Estimated by a model fitted to DFT

Calculations on Li substituting for Ge in the first coordination shell of a single N atom replacing O in rutile GeO2 with ML-estimated HSE06 yield a stabilization energy of the pair in Li_Ge(-3) + N_O(0) → Li_Ge–N_O(-3) of -0.01 eV. Calculations on tin in place of one gallium atom beside hafnium in place of one gallium atom in wurtzite GaN with estimated HSE06 yield a charge-conserving binding energy for Hf_Ga(+1) + Sn_Ga(+1) + 2 e⁻ → Hf_Ga–Sn_Ga(0) of -0.31 eV. With ML-estimated HSE06, we obtain for interstitial Be next to interstitial Ni in alpha-Ge a binding energy for Be_i(+1) + Ni_i(0) → Be_i–Ni_i(+1) of 0.26 eV. Calculations on O on Si's site next to Se on Si's site in silicon with surrogate HSE06 yield a binding energy (positive if they attract) (between neutral defects) of 2.54 eV. Calculations on He interstitial in Nb (bcc) with ML-r2SCAN yield a migration barrier of 0.13 eV. Calculations on the first-neighbour pair formed by O substituting for C and one Cl atom in place of a host C atom in diamond with ML-HSE06 yield a binding energy for E_F pinned at mid-gap of 6.03 eV. With ML-estimated HSE06, we obtain for chlorine in place of one phosphorus atom beside aluminum replacing a gallium atom in cubic GaP (remark: shallow levels aren't counted) a E(+1/0) − E_VBM of 1.49 eV. Calculations on a complex of a Li_Ga substitution and an extra, interstitial fluorine atom in β-Ga2O3 [C2/m] with estimated HSE06 (remark: shallow levels aren't counted) yield a +1/0 thermodynamic level (from VBM) of 1.04 eV. Calculations on a complex of substitutional C on the As sublattice and a Cd atom occupying a Ga site in CuAu-type InGaAs2 (an ordered alloy) with ML-predicted HSE06 yield a binding energy (attraction positive) for C_As(-1) + Cd_Ga(-1) + h⁺ → C_As–Cd_Ga(-1) of -0.05 eV. Calculations on the Ni_Al substitutional defect and the Si_N substitutional defect on neighbouring sites in wurtzite AlN with ML-predicted HSE06 yield a neutral-state association energy of 2.71 eV. With ML-estimated HSE06, we obtain for Ti on Hf's site next to interstitial Li in ferroelectric orthorhombic HfO2 (remark: shallow levels aren't counted) a transition level for 0/-1 relative to the VBM of 4.89 eV. With estimated HSE06, we obtain for a complex of Sb at a site normally held by Zr and Sc occupying one Zr site at nearest-neighbour separation in m-ZrO2 (remark: shallow levels aren't counted) a position of the +1/0 level above the VBM of 0.45 eV.